MgFr3Br5 (I4/mcm, tetragonal) / ML-r2SCAN+U+rVV10 / mean electron mass: 0.32 electron masses
LiNa2K3P18 (P1, triclinic) / ML-r²SCAN / mean electron mass: 1.65 electron masses
HfCaSO6 (I4/m, tetragonal) / ML-r²SCAN / mean electron mass: 1.42 electron masses
AgNdO2 (C2, monoclinic) / ML-r²SCAN / mean electron mass: 0.74 electron masses